The (001) surface of LaYMgGaPt2 (P-4m2) was studied in ML-r²SCAN, where its E$_{surf}$ equals 1.10 J m⁻².
the (0 1 0) Gd$_2$In$_2$As$_3$O surface (#11) was studied in ML-r²SCAN, where its E$_{surf}$ equals 0.77 J m⁻².
Within ML-r²SCAN+rVV10, the (0 0 1) Zn$_4$SiN$_4$ surface (#14) is found to have an E$_{surf}$ of 1.44 J m⁻².
Within ML-r²SCAN, the (3 1 0) Nb$_3$V surface (#63) is found to have an E$_{surf}$ of 2.34 J m⁻².
Within ML-r²SCAN, the (211) surface of Ti4Si19C16 (Pm-3n) is found to have an E$_{surf}$ of 1.74 J m⁻².
Within ML-r²SCAN, the (10-14) surface of Al3Fe3PdF20 (R-3) is found to have an E$_{surf}$ of 0.85 J m⁻².
Within ML-r²SCAN, the (0 1 0) GeSi$_7$C$_8$ surface (#25) is found to have an E$_{surf}$ of 2.86 J m⁻².
the (1 0 2) Ga$_2$ScU surface (#123) was studied in ML-GGA-PBEsol, where its E$_{surf}$ equals 1.41 J m⁻².
Within ML-r²SCAN+U, the (0 1 0) Ca$_2$As$_2$O$_7$ surface (#12) is found to have an E$_{surf}$ of 0.84 J m⁻².
The (100) surface of RbSiTe2 (Fmm2) was studied in ML-r²SCAN, where its E$_{surf}$ equals 0.13 J m⁻².
Within ML-r²SCAN, the ($\bar{2}$ 1 1) Ti$_5$H$_{18}$C$_{15}$N$_6$O$_6$ surface (#2) is found to have an E$_{surf}$ of 0.15 J m⁻².
Within ML-r²SCAN+rVV10, the (10$\bar{1}$2) MnCa$_2$CuAs$_2$ surface (#187) is found to have an E$_{surf}$ of 1.07 J m⁻².